YbBeHf2S6 (C2/m)
functional: ML-r2SCAN meta-GGA
predicted band gap: 0.03 eV

FePt3O6 (Cmmm)
functional: ML-r2SCAN meta-GGA
remark: without LO-TO splitting
highest optical phonon frequency at Γ: 727 cm⁻¹

rhombohedral B13C2(0001)/cubic MgS(100) interface
functional: ML-r2SCAN+rVV10 with HSE06 band edges
remark: this method failed a lab check
n-type Schottky barrier height: 0.92 eV

AgIr2 (P63/mmc)
functional: ML-r2SCAN meta-GGA
free-carrier plasma frequency: 6.26 eV

SrCaCu3Hg3Rh2 (P63/mmc), (0001) face
functional: ML-r2SCAN meta-GGA
work function Φ: 2.74 eV

La2MnIrN4 (I41/a), (103) face
functional: ML-r2SCAN meta-GGA
work function Φ: 3.41 eV

ScZr2N2 (Immm), (100) face
functional: ML-r2SCAN meta-GGA
specific surface energy: 1.63 J m⁻²

CuZn2AlS4 (I-4)
functional: ML-r2SCAN meta-GGA
shear modulus of elasticity: 37.1 GPa

fcc Cu(111)/trigonal SiO2(01-11) interface
functional: ML-r2SCAN+rVV10 with HSE06 band edges
remark: this method failed a lab check
n-type Schottky barrier height: 3.71 eV

ZnSnSe3 (R3c)
functional: ML-HSE06 hybrid DFT
static k value: 18.2

amorphous Si60Mo40 oxynitride with 55% N
functional: ML-r2SCAN+rVV10
remark: a learned potential made the glass
density ρ: 4.10 g/cm3

Ge/SiSn (3.125% Sn) on a (001) AlP substrate
functional: ML-HSE06+SOC
remark: this method failed a lab check
conduction band lineup (Si0.96875Sn0.03125 measured from Ge): -0.46 eV

GaAsP (56.25% P)/AlAsP (87.5% P) on a (001) GaAs substrate
functional: ML-HSE06+SOC
remark: this method failed a lab check
conduction band lineup (AlAs0.125P0.875 measured from GaAs0.4375P0.5625): -0.54 eV

Fe2Zr6N7 (P63/mmc)
functional: ML-r2SCAN meta-GGA
formation energy per atom: -1.56 eV per atom

Bi(0001) on top of bixbyite-structured In2O3(110)
functional: ML-r2SCAN+rVV10 with HSE06 band edges
n-type Schottky barrier height: 0.12 eV

amorphous 81.7BaO–18.3Ta2O5 (mol%)
functional: ML-r2SCAN meta-GGA
remark: a learned potential made the glass
ε(0): 15.0